Formula, Theory, Remark, ΔE_c (second layer relative to the first layer) [eV]
SrSnO3/KTaO3 on BaSnO3(001), an ML model of a dielectric-dependent hybrid + SOC, this method failed a lab check, 0.1
Sr0.5Ca0.5SnO3/NaTa0.5Sb0.5O3 on Ba0.5Pb0.5TiO3(001), an ML model of a dielectric-dependent hybrid + SOC, this method failed a lab check, 0.3
"SrZr0.75Hf0.25O3–BaSnO3 heterointerface, pseudomorphic on BaZrO3(001)", an ML model of a dielectric-dependent hybrid + SOC, this method failed a lab check, -3.1
"Ba0.5Pb0.5TiO3–KTa0.75Nb0.25O3 heterointerface, pseudomorphic on SrTiO3(001)", an ML model of a dielectric-dependent hybrid + SOC, this method failed a lab check, -0.1
"LaAl0.25In0.75O3–YInO3 heterointerface, pseudomorphic on NdScO3(001)", an ML model of a dielectric-dependent hybrid + SOC, this method failed a lab check, -0.6
"LaAlO3–LaAl0.25Lu0.75O3 heterointerface, pseudomorphic on LaGaO3(001)", an ML model of a dielectric-dependent hybrid + SOC, this method failed a lab check, 1.3
LaAl0.5Lu0.5O3/PbSnO3 on La0.5Bi0.5In0.5Y0.5O3(001), an ML model of a dielectric-dependent hybrid + SOC, this method failed a lab check, -3.1
K0.5Ag0.5SbO3/AgTa0.5Sb0.5O3 on PbHf0.25Ti0.75O3(001), an ML model of a dielectric-dependent hybrid + SOC, this method failed a lab check, 2.6
"LaScO3–AgNbO3 heterointerface, pseudomorphic on SrTiO3(001)", an ML model of a dielectric-dependent hybrid + SOC, this method failed a lab check, -3.3
"KTaO3–PbHf0.5Ti0.5O3 heterointerface, pseudomorphic on SrTiO3(001)", an ML model of a dielectric-dependent hybrid + SOC, this method failed a lab check, 0.5
"β-Al1.25In0.25Ga0.5O3–β-AlIn0.5Ga0.5O3 heterointerface, pseudomorphic on β-Ga2O3(010)", an ML model of a dielectric-dependent hybrid + SOC, this method failed a lab check, -0.7
"KNbO3–CaZrO3 heterointerface, pseudomorphic on Ba0.5Pb0.5TiO3(001)", an ML model of a dielectric-dependent hybrid + SOC, this method failed a lab check, 2.9
"Ca0.5Pb0.5TiO3–BiGaO3 heterointerface, pseudomorphic on AgNbO3(001)", an ML model of a dielectric-dependent hybrid + SOC, this method failed a lab check, 0.5
BaHf0.25Sn0.75O3/PbTiO3 on KTaO3(001), an ML model of a dielectric-dependent hybrid + SOC, this method failed a lab check, -1.0
"BaSn0.75Ti0.25O3–AgNbO3 heterointerface, pseudomorphic on CaZrO3(001)", an ML model of a dielectric-dependent hybrid + SOC, this method failed a lab check, -1.3
"SrZr0.5Ti0.5O3–LaScO3 heterointerface, pseudomorphic on GdScO3(001)", an ML model of a dielectric-dependent hybrid + SOC, this method failed a lab check, 1.8
"NaSbO3–KTaO3 heterointerface, pseudomorphic on NaTaO3(001)", an ML model of a dielectric-dependent hybrid + SOC, this method failed a lab check, 0.9
"β-Al0.75In0.5Ga0.75O3–β-(Al0.375Ga0.625)2O3 heterointerface, pseudomorphic on β-Al0.25Ga1.75O3(−201)", an ML model of a dielectric-dependent hybrid + SOC, this method failed a lab check, 0.4
"β-Ga2O3–β-Al0.5In0.5GaO3 heterointerface, pseudomorphic on β-Al0.75Ga1.25O3(001)", an ML model of a dielectric-dependent hybrid + SOC, this method failed a lab check, -0.1
"KTaO3–NaSbO3 heterointerface, pseudomorphic on LaAl0.5Ga0.5O3(001)", an ML model of a dielectric-dependent hybrid + SOC, this method failed a lab check, -0.8
"LaGa0.25Sc0.75O3–CaSnO3 heterointerface, pseudomorphic on GdScO3(001)", an ML model of a dielectric-dependent hybrid + SOC, this method failed a lab check, -2.4
"LaAl0.5Ga0.5O3–LaAl0.5Sc0.5O3 heterointerface, pseudomorphic on SrTiO3(001)", an ML model of a dielectric-dependent hybrid + SOC, this method failed a lab check, 0.7
"Sr0.5Ca0.5Hf0.25Sn0.75O3–KTaO3 heterointerface, pseudomorphic on SrTiO3(001)", an ML model of a dielectric-dependent hybrid + SOC, this method failed a lab check, -1.5
"Na0.5Ag0.5TaO3–K0.5Na0.5SbO3 heterointerface, pseudomorphic on Ba0.5Pb0.5SnO3(001)", an ML model of a dielectric-dependent hybrid + SOC, this method failed a lab check, -2.2
AgNbO3/Sr0.5Pb0.5HfO3 on K0.5Na0.5NbO3(001), an ML model of a dielectric-dependent hybrid + SOC, this method failed a lab check, 1.7
"CaSnO3–LaScO3 heterointerface, pseudomorphic on BiInO3(001)", an ML model of a dielectric-dependent hybrid + SOC, this method failed a lab check, 2.3
"YInO3–SrGeO3 heterointerface, pseudomorphic on KTaO3(001)", an ML model of a dielectric-dependent hybrid + SOC, this method failed a lab check, -2.7
β-AlIn0.25Ga0.75O3/β-Al1.25In0.5Ga0.25O3 on β-Al0.75Ga1.25O3(010), an ML model of a dielectric-dependent hybrid + SOC, this method failed a lab check, -0.3
"β-Al0.25In0.5Ga1.25O3–β-(Al0.625Ga0.375)2O3 heterointerface, pseudomorphic on β-In0.25Ga1.75O3(−201)", an ML model of a dielectric-dependent hybrid + SOC, this method failed a lab check, 0.9
SrSnO3/YLuO3 on K0.5Ag0.5NbO3(001), an ML model of a dielectric-dependent hybrid + SOC, this method failed a lab check, 3.2
LaInO3/SrZrO3 on Ca0.5Pb0.5HfO3(001), an ML model of a dielectric-dependent hybrid + SOC, this method failed a lab check, 0.2
"AgNbO3–YScO3 heterointerface, pseudomorphic on SrHf0.5Sn0.5O3(001)", an ML model of a dielectric-dependent hybrid + SOC, this method failed a lab check, 3.4